interface between BeCu and AlP(001) by ML-r²SCAN with HSE06 band edges (remark: this method failed a lab check) → electron barrier 0.69 eV
Ru5Fe6Al (Immm) by ML-r2SCAN meta-GGA → estimated band gap 0.00 eV
rhombohedral Ag₂Hf₂KRbS₆ (R3) by ML-r²SCAN+rVV10 → shear modulus 22.9 GPa
cubic Cl₆PuSc₂(100) surface (I4̄3m) by ML-r2SCAN meta-GGA → work function 3.63 eV